Predictions of a model fitted to DFT for real and hypothetical materials (not calculations).

When Ca3La2Si3O12 (Ia-3d) is calculated with ML-DFT (r2SCAN), the clamped-ion permittivity ε∞ computed with the r2SCAN functional is 3.24. When Li5AlTe4 (P21/m) is calculated with ML-DFT (r2SCAN), the high-frequency dielectric constant is 5.14. When MgZnTc2N6 (Cmcm) is calculated with ML-hybrid DFT (HSE06), the high-frequency dielectric constant is 7.32. When Ba3Mg4ZnMoO11 (I-4) is calculated with ML-hybrid DFT (HSE06), the high-frequency dielectric constant is 3.46. When Na8CeO6 (R-3) is calculated with ML-hybrid DFT (HSE06), the high-frequency dielectric constant is 2.88. When H7C4N4O3 (P3221) is calculated with ML-hybrid DFT (HSE06), the high-frequency dielectric constant is 2.69. When ErInS2 (P63/mmc) is calculated with ML-DFT (r2SCAN), the high-frequency dielectric constant is 7.65. We ran ML-DFT (r2SCAN) on In2GaP3 (Imm2) and found that its clamped-ion permittivity ε∞ computed with the r2SCAN functional is 9.5. When C18H17N3O (P21) is calculated with ML-DFT (r2SCAN), the high-frequency dielectric constant is 2.95. We ran ML-DFT (r2SCAN) on Rb2CdSnTe4 (C2) and found that its clamped-ion permittivity ε∞ computed with the r2SCAN functional is 5.94. When Pt2HfO6 (Cm) is calculated with ML-hybrid DFT (HSE06), the high-frequency dielectric constant is 5.72. We ran ML-DFT (r2SCAN) on Sn2SrH4Cl2 (P21) and found that its clamped-ion permittivity ε∞ computed with the r2SCAN functional is 4.25. We ran ML-hybrid DFT (HSE06) on MgTa2O6 (P321) and found that its high-frequency dielectric constant is 4.44. When CsAs2F7 (C2/c) is calculated with ML-hybrid DFT (HSE06), the high-frequency dielectric constant is 2.22. We ran ML-DFT (r2SCAN) on AgIn(BF4)2 (P-3) and found that its clamped-ion permittivity ε∞ computed with the r2SCAN functional is 2.28. We ran ML-DFT (r2SCAN) on LiHg2AlS4 (I-4) and found that its clamped-ion permittivity ε∞ computed with the r2SCAN functional is 5.84. We ran ML-DFT (r2SCAN) on LiAg2VS4 (I-42m) and found that its clamped-ion permittivity ε∞ computed with the r2SCAN functional is 7.69. We ran ML-r2SCAN and r2SCAN+rVV10 on Sc2H2Br3Cl (P3m1) and found that its high-frequency dielectric constant is 4.62. We ran ML-hybrid DFT (HSE06) on Mn2FeVO6 (P1) and found that its high-frequency dielectric constant is 6.60. When AgBSe2 (I-42d) is calculated with ML-DFT (r2SCAN), the high-frequency dielectric constant is 8.2. We ran ML-DFT (r2SCAN) on MgLu2F8 (C2/m) and found that its high-frequency dielectric constant is 2.31. We ran ML-HSE06, on the structure from r2SCANh on RbNdO2 (P-1) and found that its high-frequency dielectric constant (HSE06) is 3.33. We ran ML-r2SCAN and HSE06 on Cs3HS2O8 (C2/m) and found that its high-frequency dielectric constant is 2.35. We ran ML-DFT (r2SCAN) on BaBiO(FeO3) (Pnma) and found that its clamped-ion permittivity ε∞ computed with the r2SCAN functional is 5.08.